{"formula": "Ga2MgGeP4", "sg": "P21, No. 4", "xc": "ML-HSE06 with spin-orbit coupling where it matters, over all directions", "mean electron mass [m_e]": 0.4}